Estimated by a model fitted to DFT

a tetragonal WSi2 (001)/hexagonal AcCl3 (10-10) stack was studied in surrogate r2SCAN+rVV10 (remark: this method failed a lab check: work of separation), where its work of separation equals 0.34 J m-2.

Within surrogate r2SCAN+rVV10, a rhombohedral Zr3O (0001)/bcc Na (110) stack is found to have a work of separation of 1.32 J m-2.

P63/mmc Mo2GaC(0001) on I-42d CuInS2(101) was studied in surrogate r2SCAN+rVV10 (remark: this method failed a lab check: work of separation), where its work of separation equals 2.88 J m-2.

Within surrogate r2SCAN+rVV10, Pnma Co2Si(101) on Fm-3m Rh(111) is found to have a work of separation of 5.05 J m-2.

Within surrogate r2SCAN+rVV10, a cubic YMg (110)/rhombohedral Bi2Te2Se (0001) stack (remark: this method failed a lab check: work of separation) is found to have a work of separation of 1.61 J m-2.

P41212 Ti5Si4(001) on Pa-3 PdSb2(100) was studied in surrogate r2SCAN+rVV10, where its work of separation equals 2.51 J m-2.

a cubic NdSe (100)/B2 YAg (111) stack was studied in surrogate r2SCAN+rVV10, where its work of separation equals 1.36 J m-2.

Within surrogate r2SCAN+rVV10, an orthorhombic Cr3C2 (001)/tetragonal NbAs (001) stack is found to have a work of separation of 4.61 J m-2.

Pnma LaRhO3(100) on F-43m ZnS(110) was studied in surrogate r2SCAN+rVV10, where its work of separation equals 1.49 J m-2.

Within surrogate r2SCAN+rVV10, a cubic ZrB12 (100)/tetragonal FePt (001) stack is found to have a work of separation of 5.05 J m-2.

Within surrogate r2SCAN+rVV10, a fcc Pt (111)/rhombohedral In6WO12 (0001) stack (remark: this method failed a lab check: work of separation) is found to have a work of separation of 1.25 J m-2.

Within surrogate r2SCAN+rVV10, an orthorhombic ZrPtGe (001)/rock-salt TbAs (100) stack is found to have a work of separation of 1.87 J m-2.

Within surrogate r2SCAN+rVV10, a cubic V3Sb (110)/orthorhombic YGe (010) stack is found to have a work of separation of 3.35 J m-2.

Ta(110) on TaN-ended TaN(0001) (ε-TaN structure) was studied in surrogate r2SCAN+rVV10 (remark: this method has passed no lab check, and failed one on pairs that react), where its work of separation equals 4.36 J m-2.

Within surrogate r2SCAN+rVV10, a cubic YbHg (100)/cubic AuZn (100) stack is found to have a work of separation of 2.98 J m-2.

an orthorhombic FeP2 (001)/trigonal CaMg2As2 (0001) stack was studied in surrogate r2SCAN+rVV10, where its work of separation equals 1.47 J m-2.

Within surrogate r2SCAN+rVV10, a tetragonal LaOF (101)/α-GaGeTe (0001) stack is found to have a work of separation of 0.38 J m-2.

a TiSi2 (010) [Cmcm]/monoclinic In2Ge2O7 (111) stack was studied in surrogate r2SCAN+rVV10 (remark: this method failed a lab check: work of separation), where its work of separation equals 2.45 J m-2.

a monoclinic Pt3Si (110)/cubic LaRh2 (111) stack was studied in surrogate r2SCAN+rVV10, where its work of separation equals 3.48 J m-2.

Within surrogate r2SCAN+rVV10, a B27-TiB (101)/hexagonal Zr (0001) stack is found to have a work of separation of 4.66 J m-2.

La (111) on top of Pd-terminated delafossite-type PdCoO2 (0001) was studied in surrogate r2SCAN+rVV10 (remark: this method has passed no lab check, and failed one on pairs that react), where its work of separation equals 4.56 J m-2.

Within surrogate r2SCAN+rVV10, a cubic LaZn (110)/scheelite CaWO4 (001) stack (remark: this method failed a lab check: work of separation) is found to have a work of separation of 1.11 J m-2.

Within surrogate r2SCAN+rVV10, P4/mmm MnPt(110) on P63mc InN(11-20) (remark: this method failed a lab check: work of separation) is found to have a work of separation of 2.37 J m-2.

Within surrogate r2SCAN+rVV10, R-3m BaGeF6(01-12) on P42/mnm TiO2(100) is found to have a work of separation of 0.65 J m-2.